Neural-network predictions for materials that may not exist (not calculations):

## amorphous SiO2/HfO2 with an oxide layer of 50% Eu and 50% U
ML-DFT (r2SCAN) results
remark: a learned potential made the glass; this method failed a lab check; the HfO2 is largely crystalline
threshold voltage shift: -0.238 V

## R-3m RbHoSe2(0001) on Pnnm RuAs2(101)
ML-r²SCAN+rVV10 with HSE06 band edges results
remark: 4f levels left out
valence-band edge of the film above that of the substrate: 0.49 eV

## Au2CaSr4O8 (space group I4/mmm, #139)
ML-DFT (r2SCAN) results
electronic dielectric constant: 4.37

## cesium tetrathioarsenate (Cs3AsS4) (space group Pmn2_1, #31)
ML-r²SCANh results
predicted VBM–CBM gap: 3.26 eV

## ML MoS2 with an amorphous Nb0.9Zr0.1O2.45 overlayer
ML-r²SCAN with hybrid band edges results
remark: a learned potential made the glass; this method failed a lab check
conduction band discontinuity (insulator relative to the semiconductor): 0.45 eV

## SrY3Sb3O2 (space group Amm2)
ML-DFT (r2SCAN) results
bulk modulus K: 62 GPa

## Zr2Sc6Zn5Co4Si3 (space group Fm-3m)
ML-DFT (r2SCAN) results
E_form: -0.50 eV/atom

## FeGa7BAs9O36 (100) surface (space group C2, #5), from the bulk band edges
ML-DFT (r2SCAN) results
ionization energy: 8.49 eV

## Na3SbSSe3 (11-26) surface (space group R3m, #160)
ML-r²SCAN+rVV10 results
ionization energy: 4.96 eV

## Hf2V3Ru (space group P63/mmc), (11-20) surface
ML-DFT (r2SCAN) results
electron work function: 3.75 eV

## LaSn3 on InAlAs2(001)
ML-DFT (r2SCAN) results
interface energy: -0.02 J/m2

## ordered Ga0.6Al0.4N (space group P6_3mc, #186)
ML-DFT (r2SCAN) results
electron effective mass m*: 0.244 mₑ

## amorphous Cu–Ge–Sb–Se (7 at.% Cu, 16 at.% Ge, 7 at.% Sb and 70 at.% Se)
ML-DFT (r2SCAN) results
remark: a learned potential made the glass
low-frequency dielectric constant: 11.1

## amorphous Si0.153B0.153C0.694:H (28 at.% H, 2.623 g/cm3)
ML-DFT (r2SCAN) results
remark: a learned potential made the glass
low-frequency dielectric constant: 10.1

## amorphous Si36As36Se28
ML-r²SCAN+rVV10 results
remark: a learned potential made the glass
tensile modulus: 32.3 GPa

## CaGeO4H2 (space group I-42d, #122)
ML-hybrid DFT (HSE06) results
electronic dielectric constant: 2.80

## GaN/In0.125Al0.875N heterostructure, coherently strained to (0001)-oriented Al0.1875Ga0.8125N
ML-HSE06 + SOC results
remark: this method failed a lab check
conduction-band edge of the second layer above that of the first layer: 0.62 eV

## WTa35N18 (space group P1, #1)
ML-DFT-PBEsol results
modulus of rigidity (G): 152 GPa

## Rh in the Cu matrix (T = 550 K)
ML-DFT (r2SCAN) results
GB segregation free energy: -0.13 eV

## ZrNi2B2C (space group I4/mmm), neutral C vacancy, C-rich
ML-DFT (r2SCAN) results
formation energy E_f: 0.39 eV

## CaCuMg30O32 (space group P4/mmm)
ML-DFT (r2SCAN) results
modulus of rigidity (G): 126 GPa

## PClF2 (space group P2_12_12_1, #19)
ML-r²SCAN+rVV10 results
predicted VBM–CBM gap: 4.79 eV

## amorphous Zr95Si5 oxide
ML-r²SCAN+rVV10 results
remark: a learned potential made the glass
tensile modulus: 137 GPa

## amorphous ZrO2 with a CdTa overlayer
ML-DFT (r2SCAN) results
remark: a learned potential made the glass; this method failed a lab check
metal gate effective work function: 3.82 eV

## Au7Pt5In2V4Ti (space group Pmma, #51)
ML-DFT (r2SCAN) results
predicted VBM–CBM gap: 0.00 eV

## Sr2MgC3O9 (space group P-3c1, #165)
ML-DFT (r2SCAN) results
isotopically pure average lattice thermal conductivity at 300 K (r2SCAN, BTE): 1.55 W/(m K)

## amorphous Si-Sc-O-N (cation ratio Si:Sc = 69:31, N/(N+O) = 0.4)
ML-DFT (r2SCAN) results
remark: a learned potential made the glass
low-frequency dielectric constant: 10.1

## ScSeBr (space group P-3m1, #164)
ML-hybrid DFT (HSE06) results
predicted VBM–CBM gap: 2.34 eV

## Fe2SrBaSe5 (010) surface (space group Pc, #7)
ML-RPBE results
adsorption energy of atomic hydrogen at the GGA-RPBE level: 0.29 eV

## Nb3B2(100) with a Ru(10-10) overlayer, lattice match 3
ML-r²SCAN+rVV10 results
remark: this method failed a lab check
work of interfacial separation: 5.51 J/m2

## Si2BP (space group I-42d), P migration by the vacancy mechanism, path: the easiest
ML-HSE06 on a learned potential's paths results
Em: 2.98 eV

## MgVAsO6 (space group P-31c), O vacancy
ML-hybrid DFT (HSE06) results
remark: further charges may be stable
(0/−) thermodynamic transition level above the valence band edge: 2.63 eV